Ni$_2$OsY$_3$ in No. 20 by ML-r²SCAN => interband ε$_2$ at 2 eV 19.6
V2NiAg3Sb6 in P6/mmm by ML-r²SCAN => interband ε$_2$ at 2 eV 22.5
Cs$_{20}$Y$_2$In$_3$Se$_4$S$_6$ in No. 195 by ML-r2SCAN+rVV10 => interband ε$_2$ at 2 eV 0.87
Ca$_5$ScSi$_2$ in No. 140 by ML-r²SCAN => interband ε$_2$ at 2 eV 12.8
tetragonal Co2DySi2 in No. 139 by ML-r²SCAN => interband ε$_2$ at 2 eV 12.4
MoCr4Ga in F-43m by ML-r²SCAN => interband ε$_2$ at 2 eV 40.0
Zr6PtSn2 in P-62m by ML-r²SCAN => interband ε$_2$ at 2 eV 20.2
Ta2V3W in R-3m by ML-r²SCAN => interband ε$_2$ at 2 eV 38.8
ZrRhAl2 in Cmcm by ML-r²SCAN => interband ε$_2$ at 2 eV 19.8
CaPdNiBi$_2$ in No. 11 by ML-r2SCAN+rVV10 => interband ε$_2$ at 2 eV 9.4
Nd$_2$CuTe$_4$ in No. 4 by ML-r2SCAN+rVV10 => interband ε$_2$ at 2 eV 7.6
Rh$_2$CaAl$_8$ in No. 2 by ML-r²SCAN => interband ε$_2$ at 2 eV 23.6
La$_8$Sn$_9$Sb$_3$Au$_8$ in No. 63 by ML-r²SCAN => interband ε$_2$ at 2 eV 20.6
Sc$_2$Pt$_2$GaTi$_3$ in No. 8 by ML-r²SCAN => interband ε$_2$ at 2 eV 21.4
Zr$_2$PtGe$_2$ in No. 12 by ML-r²SCAN => interband ε$_2$ at 2 eV 21.2
Ag$_2$B in No. 62 by ML-r²SCAN => interband ε$_2$ at 2 eV 14.2
CrMoFe2N in P4/mmm by ML-r²SCAN => interband ε$_2$ at 2 eV 27.3
Co$_2$CuGa$_2$Ge in No. 187 by ML-r²SCAN => interband ε$_2$ at 2 eV 15.5
Mn$_3$Fe$_{18}$MoOs$_3$Rh$_3$ in No. 11 by ML-r²SCAN => interband ε$_2$ at 2 eV 27.6
Zr$_6$InSn$_2$ in No. 139 by ML-r²SCAN => interband ε$_2$ at 2 eV 16.8
TaCo$_6$W in No. 22 by ML-r²SCAN => interband ε$_2$ at 2 eV 38.1
Zn$_3$Ni$_4$Sn$_4$ in No. 61 by ML-r²SCAN => interband ε$_2$ at 2 eV 16.6
Sr9CaMn3Zn6Pt in Pmm2 by ML-r²SCAN => interband ε$_2$ at 2 eV 9.9
Pd6ZnSc in P4/mmm by ML-r²SCAN => interband ε$_2$ at 2 eV 23.0